Surrogate-model predictions

Within ML-estimated r2SCAN+rVV10, P4/nmm Ba2OTe(001) on I-42d SiO2(100) is found to have a work of separation of 1.06 J/m².
Cr(110)/NaTaO₃(010) (orthorhombic perovskite type) was studied in ML-estimated r2SCAN+rVV10 (remark: this method failed a lab check: a work of adhesion's change between two substrates), where its work of separation equals 0.79 J/m².
Within ML-estimated r2SCAN+rVV10, Fd-3m HfMo2(100) on Pm-3m LaMg(100) is found to have a work of separation of 2.78 J/m².
Within ML-estimated r2SCAN+rVV10, Pm-3m ScPd3(111) on Pnma LaGaO3(110) (remark: this method failed a lab check: work of separation) is found to have a work of separation of 1.71 J/m².
Within ML-estimated r2SCAN+rVV10, an orthorhombic TiSi(110)/orthorhombic TaNi₃(010) junction is found to have a work of separation of 4.42 J/m².
Within ML-estimated r2SCAN+rVV10, a trigonal CaMg₂Sb₂(101̄1)/trigonal SrMg₂Sb₂(101̄1) junction is found to have a work of separation of 1.1 J/m².
a hexagonal NbAu₂(101̄1)/α-Al(100) junction was studied in ML-estimated r2SCAN+rVV10, where its work of separation equals 3.04 J/m².
Within ML-estimated r2SCAN+rVV10, a tetragonal V₃B₂(201)/hexagonal LaCu₂(101̄1) junction is found to have a work of separation of 3.19 J/m².